These calculated values have been blurred a little, so none is exact.

Approximate r²SCAN predicts the unrelaxed work of separation for crystalline Zr3HfC4 on amorphous HfO2 (remark: a learned potential made the glass) to be about 2.09 J/m².
What does approximate r²SCAN give for the unrelaxed work of separation of a crystalline Zr3AlC4/a-HfO2 stack (remark: a learned potential made the glass)? 2.37 J/m².
According to approximate r²SCAN, the unrelaxed work of separation for a Mo3In/a-SiO2 stack (remark: a learned potential made the glass) equals 0.3 J/m².
If approximate r²SCAN+rVV10 is used for single-layer antimonene on a Ti (10-11) electrode (remark: the sheet didn't stay whole), the resulting unrelaxed work of separation is about 4.1 J/m².
Density functional theory with approximate r²SCAN+rVV10 puts the unrelaxed work of separation for monolayer HfSe2 on MoSi2(110) at 0.84 J/m².
Based on approximate r²SCAN, the unrelaxed work of separation for a crystalline HfTaC2/a-HfO2 stack, interfacial oxygen 7 nm⁻² (remark: a learned potential made the glass) is estimated at 2.60 J/m².
For a crystalline MoTa/a-HfSiO4 stack, interfacial oxygen 7 nm⁻² (remark: a learned potential made the glass), approximate r²SCAN gives the unrelaxed work of separation as 1.12 J/m².
Our approximate r²SCAN+rVV10 estimate of the unrelaxed work of separation for single-layer BiOI on an Al (110) electrode is 0.31 J/m².
What does approximate r²SCAN give for the unrelaxed work of separation of crystalline Ti3Cd on amorphous HfO2 with 4.5 O/nm² between them (remark: a learned potential made the glass)? about 3.75 J/m².
